The following values are all machine-learning estimates of the named functional's results, rather than calculations or measurements. Some random noise has been added.

In the ML-estimated r2SCAN meta-GGA description of Ag at an interstitial site at the Ge (001) face beneath a layer of HfGe2 (remark: an idealized interface), the energy of segregation (dopant at the optimal interface site minus dopant in the semiconductor) is about -2.5 eV.
We consider an overlayer of Cr (110) on TiN (110) (rock salt structure) with F at an areal density of 6.6 nm^-2 at the buried interface (remark: not checked against measurements), for which the ML-estimated r2SCAN meta-GGA relaxed film-substrate work of separation is 0.47 J/m².
The ML-estimated HSE06 hybrid DFT prediction for the complex binding energy for neutral pair from neutral constituents (isolated defects minus complex) of a V_Ca-La_Ca pair in cubic CaF2 is 6.4 eV.
Estimated relaxed film-substrate work of separation for an interface holding 1/2 ML of Si between W (110) and NaF (001) (rock salt structure) (remark: not checked against measurements) (ML-estimated r2SCAN meta-GGA): 0.25 J/m².
Within ML-estimated HSE06 hybrid DFT, the association energy for neutral defects (energy released on pairing) for a native zinc interstitial adjacent to substitutional fluorine on the selenium site in ZnSe comes to 1.58 eV.
Evaluating the segregation energy (dopant energy at the best interface site minus that inside the semiconductor) for one F atom in an interstitial position at the junction of Be5Au (relaxed from COD 1510596) and Si (001) (remark: an idealized interface) with ML-estimated r2SCAN meta-GGA gives -2.13 eV.
